Machine-learning estimates, not calculations

β-Ga2O3, Co_i-O_i complex
functional: surrogate HSE06
remark: shallow levels aren't counted
transition level below conduction band (+1/0): 1.79 eV